Surrogate-model predictions

| Compound | Theory | Remark | Work of separation [J/m^2] |
|---|---|---|---|
| P63/mmc Ti2GaC(0001) on Fm-3m Rh(100) | ML-estimated r2SCAN+rVV10 | - | 6.37 |
| tetragonal Nb5Se4(100) with a tetragonal TiAl3(101) overlayer | ML-estimated r2SCAN+rVV10 | - | 1.27 |
| tetragonal Ag2BaGeS4(001) with a cubic RuAl(100) overlayer | ML-estimated r2SCAN+rVV10 | this method failed a lab check: work of separation | 2.94 |